Surrogate-model predictions

3C-SiC, Y occupying one Si site as a nearest neighbour of P substituting for C; ML-HSE06; neutral-state association energy 2.08 eV